Machine-learning estimates for known or invented materials (not first-principles results):

Crystal	Space group	Theory	Fermi-level density of states g(EF) in the presence of SOC [per eV per atom]
HfZr3BSe3	Pm-3m	ML-DFT-r2SCAN	0.337